Machine-learning estimates, not calculations

- YGe(001) [Cmcm] on top of FePt(001) [P4/mmm]: ML-estimated r²SCAN+rVV10 work of separation 3.2 J/m²
- interface between CuZn(110) and HfO2(100) (polar orthorhombic hafnia structure): ML-estimated r²SCAN+rVV10 (remark: this method failed a lab check: a work of adhesion's change between two substrates) work of separation 1 J/m²